# Output of a DFT surrogate for known or invented materials

We ran ML-r²SCAN on Ca4TiTh3Rh8 (R-3m) and found that its free-carrier plasma frequency is 3.7 eV.
We ran ML-r²SCAN on Mn2FeGe3 (P2_12_12_1) and found that its free-carrier plasma frequency is 2.4 eV.
When Ca2TiAg8Ge (P-6m2) is calculated with ML-r²SCAN, the free-carrier plasma frequency is 3.3 eV.
We ran ML-r²SCAN on NbGaGe (P-3m1) and found that its free-carrier plasma frequency is 3.5 eV.